According to ML-r²SCAN, orthorhombic TaTiB4Rh5 (Imm2) has a vibrational free energy (50 K) of 56.1 meV/atom.

According to ML-r²SCAN+rVV10, orthorhombic Li2GeTeS2 (Imm2) has a predicted least direct gap slope with log volume of 0.25 eV.

According to ML-r²SCAN shifted to the HSE06 gap, hexagonal Sr3LaN3 (P6_3/m) has an onset of direct absorption at 10 per μm of 2.05 eV.

At the ML-r²SCAN + SOC level, Sb3AsO6 (R-3c) shows a r2SCAN gap with the coupling of 2.89 eV.

According to ML-r²SCAN, tetragonal Ca2Pd3AuSi4 (P-4m2) has a rms Fermi velocity of 6.98 ×10⁵ m/s.

According to ML-r²SCAN+rVV10, rhombohedral SrSnS2 (R-3m) has a gap slope with pressure of -26 meV/GPa.

At the ML-r²SCAN level, orthorhombic WIr8Tl (Cmmm) shows a cohesive energy of 6.76 eV/atom.

According to ML-r²SCAN, monoclinic Sr8PtP2 (C2/m) has a mean sound speed of 1.88 km/s.

According to ML-r²SCAN + SOC, La2P4S10O43 (Imma) has a r2SCAN gap with the coupling of 4.90 eV.

According to ML-r²SCAN, BaAl3Zn (P63/mmc) has an interband ε2 (3 eV) of 16.1.

At the ML-r²SCAN level, tetragonal La2Pt2GeSi (P4mm) shows a volume of 22.2 Å³/atom.

According to ML-r²SCAN, hexagonal Hf3Ti12Mn2Al4Pd (P-6m2) has a sunlight absorbed by an opaque piece of 42.0 %.

At the ML-r²SCAN level, Nb4Ni15Sb (P4/mmm) shows an interband ε2 (2 eV) of 36.1.

At the ML-r²SCAN+rVV10 shifted to the HSE06 gap level, RbLi2YCl6 (P21/c) shows a refractive index at 589 nm of 1.66.

According to ML-r²SCAN, SrLa2HfO6 (R3) has a predicted least direct gap of 4.81 eV.

According to ML-r²SCAN, orthorhombic CoCu3Ni2 (Pmn2_1) has a states at Fermi level of 0.64 per eV per atom.